Estimates for ideal, clean interfaces

{"compound": "Fd-3m PrMg2(100)/C2/m TaAs2(10-1) stack", "method": "surrogate r2SCAN+rVV10", "work of separation [J/m2]": 2.37}